Rough figures, taken from calculations and perturbed at random

crystal & symmetry & system & functional & result \\
\hline
3C-SiC & F-43m & nearest-neighbour pair of one Al atom in place of a host Si atom and C substituting for Si & approximate HSE06 & position of the 0/-1 level above the VBM 0.57 eV \\
monoclinic HfO2 & P21/c & complex of calcium at a hafnium site and interstitial copper & approximate HSE06 & binding energy (positive if they attract) (Fermi level at the conduction band's bottom) -0.11 eV \\